Estimated by a model fitted to DFT

Task: estimate the surrogate HSE06 result for substitutional Na on the B site as a nearest neighbour of Mg at a site normally held by B in h-BN (space group P63/mmc).
Answer: neutral-state association energy 2.26 eV

Q: What does surrogate HSE06 give for a vacancy left by a missing Zr atom paired with a vacancy on the Zr sublattice at nearest-neighbour distance in monoclinic ZrO2 (space group P21/c) (remark: shallow levels aren't counted)?
A: The (-6/-8) level measured from the valence band maximum is 2.73 eV.

Q: What does surrogate r2SCAN give for the +1 state of diffusing Zr interstitials in C (space group Fd-3m) (diamond-cubic)?
A: The rate-limiting migration barrier is 2.45 eV.

Q: What does ML-HSE06 give for one Sn atom in place of a host Ga atom paired with interstitial Cu at nearest-neighbour distance in wurtzite GaN (remark: shallow levels aren't counted)?
A: The transition level above valence band (+2/0) is 2.52 eV.

Task: estimate the ML-predicted r2SCAN result for He_i in TiC (space group Fm-3m) (rock-salt).
Answer: long-range migration barrier 1.21 eV

Task: estimate the ML-HSE06 result for the S_F-V_Ca pair in fluorite CaF2 (remark: shallow levels aren't counted).
Answer: transition level below conduction band (+3/+2) 7.34 eV

Q: What does estimated HSE06 give for the Ti_In-Co_i complex in InGaZnO4 (space group P2/m) (an ordered alloy)?
A: The fixed-charge binding energy (q = +3) is -0.65 eV.

Task: estimate the ML-predicted HSE06 result for Zn substituting for Ga and the Re_In substitutional defect on neighbouring sites in CuAu-I ordered InGaAs2 (an ordered alloy).
Answer: binding energy in the neutral charge state 0.84 eV

Q: What does ML-estimated HSE06 give for Al on the Ga site paired with Se substituting for O in β-Ga2O3 (remark: shallow levels aren't counted)?
A: The energy of the +4/+2 transition above the valence band top is 0.73 eV.

Q: What does ML-estimated HSE06 give for Ta on Ga moving with a neighbouring V_Ga in the -4 charge state in zinc-blende GaAs?
A: The migration barrier is 2.11 eV.

Q: What does ML-predicted r2SCAN give for diffusing Mn interstitials in the +3 charge state in orthorhombic Si2N2O?
A: The migration enthalpy is 0.58 eV.

Task: estimate the surrogate HSE06 result for a nearest-neighbor pair of substitutional Sb on the Al sublattice and a Mg atom occupying an Al site in wurtzite AlN (space group P63mc) (remark: shallow levels aren't counted).
Answer: transition level below conduction band (+1/-1) 1.53 eV

Task: estimate the surrogate HSE06 result for a complex of nitrogen replacing an oxygen atom and a vacancy on the oxygen site in ferroelectric orthorhombic HfO2 (remark: shallow levels aren't counted).
Answer: CBM-referenced depth of ε(+5/+3) 4.78 eV

Task: estimate the estimated HSE06 result for the Ti_Zn-Ti_Zn complex in zinc-blende ZnS (space group F-43m).
Answer: binding energy (positive if they attract) (Fermi level at the conduction band's bottom) 0.22 eV

Q: What does ML-predicted HSE06 give for a defect pair of Zn at a substitutional site and interstitial vanadium in Ge?
A: The binding energy of the complex for (Zn_Ge-vanadiumᵢ)⁰ from Zn_Ge²⁻ + vanadiumᵢ²⁺ (positive if bound) is 1.41 eV.

Task: estimate the estimated HSE06 result for a complex of a F_O substitution and an In_Al substitution in α-Al2O3 (space group R-3c).
Answer: binding energy (positive if they attract) (between neutral defects) 1.25 eV

Q: What does ML-estimated HSE06 give for P occupying one O site and the Sn monovacancy on neighbouring sites in rutile SnO2 (space group P42/mnm)?
A: The reaction energy gain for P_O(+1) + v_Sn(0) → P_O–v_Sn(+1) is 6.88 eV.

Q: What does ML-predicted HSE06 give for the Te_C-Fe_i complex in 3C-SiC (space group F-43m)?
A: The binding energy (attraction positive) for Te_C(+2) + Fe_i(+1) → Te_C–Fe_i(+3) is -0.95 eV.

Task: estimate the estimated HSE06 result for the Na_Zn-C_i complex in wurtzite ZnO (space group P63mc).
Answer: reaction energy gain for Na_Zn(-1) + C_i(+2) → Na_Zn–C_i(+1) 1.5 eV

Task: estimate the surrogate HSE06 result for Ga occupying one Be site as a nearest neighbour of the Fe interstitial in wurtzite BeO (remark: shallow levels aren't counted).
Answer: ε(-2/-3) − E_V 8.83 eV

Task: estimate the ML-HSE06 result for the nearest-neighbour pair of Al on the Mo sublattice and one Se atom in place of a host S atom in bulk 2H-MoS2 (remark: shallow levels aren't counted).
Answer: energy of the -1/-2 transition above the valence band top 0.56 eV

Q: What does estimated HSE06 give for the Sc_La-V_La pair in hexagonal La2O3 (space group P-3m1) (remark: shallow levels aren't counted)?
A: The -1/-3 level relative to the VBM is 1.72 eV.

Task: estimate the surrogate HSE06 result for Si at a site normally held by Cd adjacent to the Ca-on-Cd substitution in cubic CdTe.
Answer: reaction energy gain for Ca_Cd(0) + Si_Cd(+2) → Ca_Cd–Si_Cd(+2) 0.15 eV

Task: estimate the estimated HSE06 result for a Cr_i interstitial paired with an extra, interstitial Fe atom in diamond cubic Si.
Answer: energy lowering upon pairing, Cr_i(0) + Fe_i(0) → Cr_i–Fe_i(0) 0.56 eV

Q: What does estimated HSE06 give for substitutional N on the O site with the Ti_Ge substitutional defect as its nearest neighbour in quartz-type GeO2?
A: The binding energy (positive if they attract) (between neutral defects) is -0.24 eV.

Q: What does ML-predicted HSE06 give for La occupying one Si site next to the B_Si substitutional defect in β-Si3N4?
A: The pair binding energy (B_Si(0) + La_Si(0) → B_Si–La_Si(0)) is 1.6 eV.

Q: What does surrogate HSE06 give for an empty O lattice site adjacent to an extra Cu atom between lattice sites in α-quartz SiO2?
A: The fixed-charge binding energy for v_O(+2) + Cu_i(+1) → v_O–Cu_i(+3) is -1.45 eV.

Q: What does estimated HSE06 give for a complex of a Sr atom occupying a Hf site and substitutional Ti on the Si sublattice in hafnon, HfSiO4?
A: The binding energy associated with Sr_Hf(+2) + Ti_Si(0) → Sr_Hf–Ti_Si(+2) is 0.1 eV.

Q: What does estimated r2SCAN give for manganese hopping via vacancies in TiO2 (space group I41/amd) (anatase, on Ti's site, paired with a vacancy of Ti, charge -1)?
A: The long-range migration barrier is 2.49 eV.

Task: estimate the ML-HSE06 result for a Mn_La substitution beside Mg substituting for Al in rhombohedral LaAlO3.
Answer: complex binding energy, Mg_Al(-1) + Mn_La(+2) → Mg_Al–Mn_La(+1) 0.69 eV

Task: estimate the ML-estimated HSE06 result for Mn substituting for Hf immediately neighbouring Sc occupying one Hf site in Hf0.5Zr0.5O2 in hafnia's polar orthorhombic form, with Hf and Zr in alternate (001) planes (remark: shallow levels aren't counted).
Answer: ε(-2/-3) − E_V 3.02 eV

Q: What does ML-estimated HSE06 give for a vacancy on the O sublattice directly beside interstitial Fe in ceria (CeO2) (space group Fm-3m)?
A: The binding energy (positive if they attract) (v_O(+1) + Fe_i(+1) → v_O–Fe_i(+2)) is 0.77 eV.